Machine-learning estimates, not calculations

formula	space group	case	method	result
YOF	R-3m	La migration by the vacancy mechanism, rhombohedral, on Y's site, paired with a vacancy of Y, charge -3	ML-estimated r2SCAN	hopping barrier for long-range diffusion 3.16 eV
TaC	Fm-3m	fluorine migration by the interstitial mechanism, rock-salt	estimated r2SCAN	migration enthalpy 1.43 eV